Rough figures, taken from calculations and perturbed at random.

Method: approximate r2SCAN meta-GGA; property: segregation energy (from the interior of Si0.5Ge0.5); structure: As_Ge or As_Si at the Si0.5Ge0.5/Ge(001) heterointerface (0.78×10¹⁴ per cm²) (remark: the alloy is an ordered stand-in); value: 0.1 eV.
Within approximate r2SCAN meta-GGA, the segregation energy (from the interior of Si) for Mg incorporated on Ge or Si sites at the boundary between the Ge layer and the underlying Si(111) (1.95×10¹⁴ per cm²) comes to about -1.0 eV.
This section concerns Si0.5Ge0.5 on (111) Si with B substitution for either Ge or Si at the interface (1.95×10¹⁴ per cm²) (remark: the alloy is an ordered stand-in), whose segregation energy (from the interior of Si0.5Ge0.5) in approximate HSE06 hybrid DFT is about 0.03 eV.
Approximate r2SCAN meta-GGA puts the segregation energy (from the interior of In0.5Al0.5P) for substitutional B on the Al, Ga or In site at the In0.5Al0.5P/In0.5Ga0.5P(001) heterointerface (0.78×10¹⁴ per cm²) at about -0.11 eV.
Approximate HSE06 hybrid DFT puts the segregation energy (from the interior of GaAs) for P in place of As at the interface of Al0.5Ga0.5As on GaAs(001) (1.56×10¹⁴ per cm²) at about 0.0 eV.
Within approximate r2SCAN meta-GGA, the segregation energy (from the interior of Ge) for aluminum occupying the germanium site at the interface of GaAs grown on (110)-oriented germanium (1.46×10¹⁴ per cm²) comes to about -0.20 eV.
Result for Bi incorporated on Ge or Si sites at the boundary between the Ge layer and the underlying Si(001) (1.69×10¹⁴ per cm²), approximate HSE06 hybrid DFT level, segregation energy (from the interior of Ge): about -0.1 eV.
If approximate r2SCAN meta-GGA is used for an interstitial hydrogen impurity at the film-substrate interface of Si0.5Ge0.5 on Si(001) (1.69×10¹⁴ per cm²) (remark: the alloy is an ordered stand-in), the resulting segregation energy (from the interior of Si) is -0.01 eV.
If you need the segregation energy (from the interior of Si0.5Ge0.5) for B in place of Ge or Si at the interface of Si0.5Ge0.5 on Ge(001) (1.55×10¹⁴ per cm²) (remark: the alloy is an ordered stand-in), approximate r2SCAN meta-GGA gives -0.10 eV.
With exchange and correlation described by approximate HSE06 hybrid DFT, the segregation energy (from the interior of AlN) for the P-on-N substitutional defect at the interface of AlN on (0001)-oriented GaN (2.85×10¹⁴ per cm²) is -1.36 eV.
